According to ML-DFT (r2SCAN), Cu71Zr21Ni8 glass (remark: a learned potential made the glass) has a formation energy of -0.07 eV/atom.